Predictions of a model fitted to DFT (not first-principles results):

According to ML-r²SCAN+rVV10, amorphous (Zr0.72Hf0.2Si0.08)O2 (remark: a learned potential made the glass) has a mass density ρm of 6.1 g/cc.
According to ML-r²SCAN+rVV10, amorphous Mg/Al-doped SiO2 (11 cation % Mg and 5 cation % Al) (remark: a learned potential made the glass) has a mass density ρm of 2.3 g/cc.
According to ML-r²SCAN+rVV10, amorphous Si-Li-Sr-Hf-O (cation ratio Si:Li:Sr:Hf = 56:24:11:9) (remark: a learned potential made the glass) has a mass density ρm of 3.3 g/cc.
According to ML-r²SCAN+rVV10, amorphous Hf-Ba-Al-O (cation ratio Hf:Ba:Al = 44:31:25) (remark: a learned potential made the glass) has a mass density ρm of 6.5 g/cc.
At the ML-r²SCAN+rVV10 level, amorphous Ga59Zn29Al12 oxide (remark: a learned potential made the glass) shows a mass density ρm of 5.0 g/cc.
At the ML-r²SCAN+rVV10 level, amorphous Zr55Hf45 oxynitride with 42% N (remark: a learned potential made the glass) shows a mass density ρm of 7.6 g/cc.
According to ML-r²SCAN+rVV10, amorphous Al34.7Si7.6O38.7N19 (remark: a learned potential made the glass) has a mass density ρm of 3.1 g/cc.
According to ML-r2SCAN meta-GGA, amorphous Ni91Ta6B3 (remark: a learned potential made the glass) has a mass density ρm of 9.8 g/cc.
According to ML-r²SCAN+rVV10, amorphous Mg-doped Ga2O3 (21 cation % Mg) (remark: a learned potential made the glass) has a mass density ρm of 4.8 g/cc.
At the ML-r²SCAN+rVV10 level, amorphous Al68In19B13 oxynitride with 36% N (remark: a learned potential made the glass) shows a mass density ρm of 3.9 g/cc.
At the ML-r²SCAN+rVV10 level, amorphous Co69Ti26P5 oxide (remark: a learned potential made the glass) shows a mass density ρm of 4.8 g/cc.
According to ML-r²SCAN+rVV10, amorphous lanthanum-tellurium-selenium-sulfur (25 at.% La, 12 at.% Te, 44 at.% Se and 19 at.% S) (remark: a learned potential made the glass) has a mass density ρm of 5.3 g/cc.
According to ML-r²SCAN+rVV10, amorphous germanium-silicon-arsenic-tellurium (7 at.% Ge, 21 at.% Si, 50 at.% As and 22 at.% Te) (remark: a learned potential made the glass) has a mass density ρm of 4.6 g/cc.
According to ML-r2SCAN meta-GGA, amorphous iron-cobalt-phosphorus (52 at.% Fe, 30 at.% Co and 18 at.% P) (remark: a learned potential made the glass) has a mass density ρm of 7.5 g/cc.
According to ML-r²SCAN+rVV10, amorphous silver-selenium-sulfur (57 at.% Ag, 35 at.% Se and 8 at.% S) (remark: a learned potential made the glass) has a mass density ρm of 7.2 g/cc.
At the ML-r²SCAN+rVV10 level, amorphous Ge/In-doped SnO2 (15 cation % Ge and 8 cation % In) (remark: a learned potential made the glass) shows a mass density ρm of 6.3 g/cc.
At the ML-r²SCAN+rVV10 level, amorphous Hf59Y20Si11Zr10 oxynitride with 35% N (remark: a learned potential made the glass) shows a mass density ρm of 7.8 g/cc.
At the ML-r²SCAN+rVV10 level, amorphous Ag72Zr15Si13 oxide (remark: a learned potential made the glass) shows a mass density ρm of 6.5 g/cc.
According to ML-r²SCAN+rVV10, amorphous Zn65In24Al11 oxide (remark: a learned potential made the glass) has a mass density ρm of 5.7 g/cc.
At the ML-r²SCAN+rVV10 level, amorphous Si-Al-B-O (cation ratio Si:Al:B = 73:17:10) (remark: a learned potential made the glass) shows a mass density ρm of 2.2 g/cc.
According to ML-r²SCAN+rVV10, amorphous Ni55Si34W11 oxide (remark: a learned potential made the glass) has a mass density ρm of 4.4 g/cc.
At the ML-r²SCAN+rVV10 level, amorphous Si21.1Sr11.5B10.1Mg3.2O17.8N36.2 (remark: a learned potential made the glass) shows a mass density ρm of 3.2 g/cc.
At the ML-r²SCAN+rVV10 level, amorphous Ga-In-Sn-Zn-O (cation ratio Ga:In:Sn:Zn = 34:26:24:16) (remark: a learned potential made the glass) shows a mass density ρm of 6.2 g/cc.
At the ML-r²SCAN+rVV10 level, amorphous Si71Zr15Ni7Ti7 oxide (remark: a learned potential made the glass) shows a mass density ρm of 2.8 g/cc.